ML estimates for possibly hypothetical materials.

Q: What does ML-r²SCAN give for amorphous Cu73Si23Y4 oxide (remark: a learned potential made the glass)?
A: The dielectric constant κ (static) is 10.6.

Q: What does ML-r²SCAN with hybrid band edges give for In$_2$AsP with an amorphous Al$_{0.8}$Nb$_{0.2}$O$_{1.7}$ overlayer (remark: a learned potential made the glass; this method failed a lab check)?
A: The conduction-edge offset (Al$_{0.8}$Nb$_{0.2}$O$_{1.7}$ relative to In$_2$AsP) is 2.62 eV.

Task: estimate the ML-r²SCAN result for V3Rh on 6H-SiC(000-1).
Answer: γ$_{int}$ 1.76 J/m²

Task: estimate the ML-r²SCAN result for MgCeLi$_2$S$_4$ [P2/m].
Answer: formation energy from the elements -1.73 eV per atom

Q: What does ML-r²SCAN with HSE06 band edges give for a vacancy on the oxygen sublattice in Bi1 Dy1 Ge2 K2 O8 [P21/c] (in the growth limit that most favours this defect) (remark: further charges may be stable)?
A: The defect formation enthalpy with the Fermi energy at midgap is 1.13 eV.

Task: estimate the ML-r²SCAN result for Au$_5$TcSr$_3$ [Pmmn].
Answer: formation energy from the elements -0.58 eV per atom

Q: What does ML-r²SCAN give for the crystalline NbYN$_2$/amorphous Al$_2$O$_3$ interface (remark: a learned potential made the glass)?
A: The work per unit area to separate the interface without relaxation is 1.94 J/m².

Q: What does ML-r²SCAN+rVV10 give for an orthorhombic NiSi(001)/tetragonal ZnP$_2$(001) stack (remark: this method failed a lab check)?
A: The work of separation (WoS) is 1.40 J/m².

Task: estimate the ML-r²SCAN result for Pd with Na in solid solution (900 K).
Answer: grain boundary segregation free energy -0.20 eV

Task: estimate the ML-r²SCAN result for a Fe$_{13}$B$_{18}$Mo$_3$W$_5$(100) slab [P4mm].
Answer: γ$_{surf}$ 2.95 J/m²

Task: estimate the ML-r²SCAN+rVV10 with HSE06 band edges result for cubic Mo$_3$Ge(111) on orthorhombic K$_2$PtS$_2$(011) (remark: this method failed a lab check).
Answer: n-type Schottky barrier 0.45 eV

Q: What does ML-HSE06 on a learned potential's paths give for oxygen vacancy (Vac$_{\mathrm{O}}$) diffusion in Pd$_2$Bi$_6$Cu$_{11}$O$_{22}$ [P2$_1$2$_1$2] (ion charge: -2, path: the easiest)?
A: The migration barrier E$_m$ is 0.73 eV.

Q: What does ML-HSE give for MgMo$_4$O$_4$·2H$_2$O [R$\bar{3}$]?
A: The high-frequency dielectric constant is 5.60.

Task: estimate the ML-r²SCAN result for Ti$_5$N$_3$O$_2$ [R$\bar{3}$m].
Answer: formation energy from the elements -2.23 eV per atom

Task: estimate the ML-r²SCAN+rVV10 result for a-Al$_2$O$_3$-Ta$_2$O$_5$-TiO$_2$ (37.2 mol% Ta$_2$O$_5$ and 23 mol% TiO$_2$, balance Al$_2$O$_3$) (remark: a learned potential made the glass).
Answer: ΔE$_{form}$ -3.13 eV per atom

Q: What does ML-r²SCAN give for AuCu$_4$Mn [Cmmm]?
A: The predicted band gap is 0.00 eV.